crystal, space group, case, theory, remark, transition level ε(+1/0) measured down from the CBM [eV]
Mg2C, Fm-3m, Ni on Mg's site, ML-DFT-HSE06, further charges may be stable, 0.97
Ti(SeO₃)₂, P2₁/c, substitutional F on the O site, ML-r2SCAN with HSE06 band edges, further charges may be stable, 1.11
Sc₂Se₃ (scandium sesquiselenide), Fddd, substitutional Sb on the Se site, ML-DFT-HSE06, further charges may be stable, 1.07
FePtF₆, R3̄, F vacancy, ML-r2SCAN with HSE06 band edges, further charges may be stable, 2.14
WO₃ (tungstia), P1̄, substitutional F on the O site, ML-r2SCAN with HSE06 band edges, further charges may be stable, 0.00
HgBi₄As₄Se, R3m, Bi vacancy, ML-r2SCAN+rVV10 with HSE06 band edges, further charges may be stable, 0.08
Li4SrP2, R-3m, Ce on Li's site, ML-r2SCAN with HSE06 band edges, further charges may be stable, 0.13
ZnAu2F8, P4/mmm, F vacancy, ML-DD-RSH-CAM, further charges may be stable, 3.02
Sr₃AlP₃, Cmce, substitutional Se on the P site, ML-DFT-HSE06, further charges may be stable, 0.03
antiperovskite Sr₃BiN, -, substitutional Tb on the Sr site, ML-DFT-HSE06, further charges may be stable; 4f levels left out, 0.00
AuPS₄, P1̄, substitutional Br on the S site, ML-DFT-HSE06, further charges may be stable, 1.20
CuNiAgGeSe₄, P222, substitutional Sn on the Ge site, ML-DD-RSH-CAM, further charges may be stable, 1.09
SrCa2O3, P-3m1, Eu on Ca's site, ML-r2SCAN with HSE06 band edges, further charges may be stable, 1.83
AlP (aluminum monophosphide), P6₃mc, substitutional Si on the Al site, ML-r2SCAN+rVV10 with HSE06 band edges, further charges may be stable, 0.09
Ca₃BiN, Pm3̄m, substitutional Te on the Bi site, ML-DFT-HSE06, further charges may be stable, 0.00
LiMg₃AlSn₃As₈, P2₁/c, substitutional Si on the As site, ML-r2SCAN with HSE06 band edges, further charges may be stable, 1.15
Ti₃ZrO₈, P1̄, substitutional Cr on the Zr site, ML-DFT-HSE06, further charges may be stable, 2.95
ZnSnP2, I-42d, Al on Zn's site, ML-DFT-HSE06, further charges may be stable, 0.00
Li₃NbO₄ (trilithium niobate), P2/c, Li-on-Nb antisite, ML-r2SCAN with HSE06 band edges, further charges may be stable, 4.08
Zn₃CdCu₈Si₄Te₁₂S₄, C2/c, Zn-on-Cu antisite, ML-DFT-HSE06, further charges may be stable, 0.04
Zn₄(P₂Se₆)₃, C2/m, P vacancy, ML-r2SCAN+rVV10 with HSE06 band edges, further charges may be stable, 1.04
vacancy-ordered layered perovskite caesium bismuth bromide, -, substitutional Se on the Br site, ML-r2SCAN+rVV10 with HSE06 band edges, further charges may be stable, 2.49
GaSb (gallium(III) antimonide), P6₃mc, substitutional Zr on the Ga site, ML-DFT-HSE06, further charges may be stable, 0.27
cubic trilithium antimonide, -, substitutional C on the Sb site, ML-DFT-HSE06, further charges may be stable, 1.18